ML-DFT (r2SCAN) gives La8Nb13Ag2Pt7 [R-3m] an enthalpy of formation of -0.44 eV/atom.